Estimates, from a fitted model

Columns: ML-estimated band-gap energy [eV]; ML-estimated enthalpy of formation ΔH_f [eV/at.]
KSn2Cl5, 3.9, -1.40
La0.9Ho0.1In3S6, 1.2, -1.17
Ge3BP5, 1.5, -0.12
Ca1.2Mg0.8ZnSb2, 0.66, -0.70
Li0.03Zn0.97Ge1.1Ga0.9N3, 3.1, -0.49
P-3m1 ZrSe1.84S0.16, 1.1, -1.54
Cd2GeSe4, 1.8, -0.56
Cu6SnMoS8, 1.3, -0.45
FeSbSe, 0.26, -0.28
Ca12GdTi2FeO19, 3.2, -3.23
Ba0.32Sr0.68O, 4.9, -2.99
Al0.63Sn0.37O2, 5.0, -2.64
Mg1.9Zn0.1Si0.49Sn0.5Bi0.01, 0.51, -0.24
Ga1.2Cu0.57Se2.43, 1.4, -0.63
NaZn2RhBr2O3, 2.5, -1.39
P2_1/c Ca2LiIO6, 3.7, -2.11
NaS2Sm0.3Y0.7, 3.7, -2.10
Cd2GaAsS6, 2.7, -0.60
Sc2NaCu3O5, 3.4, -2.28
Si0.85Sn0.15S2, 3.2, -0.77
Cd4Sb2Br3, 1.9, -0.56
LiGa0.57In0.43Te2, 1.8, -0.70
Cd3Sb0.92P1.08, 0.24, -0.14
Ba5(Bi7O13)2, 2.8, -1.68
Cd0.53Hg0.47Se, 0.71, -0.48
Na2CdGeS4, 2.9, -0.95
Rb2Cd(GeSe3)2, 2.2, -0.79
SiCsF6, 9.5, -3.23
Mg0.42Ca0.58SnB2O6, 5.2, -2.64
InAgGeSe4, 1.7, -0.43
ZrTbO3, 2.4, -3.73
Tl3(B25C4)2, 1.7, -0.05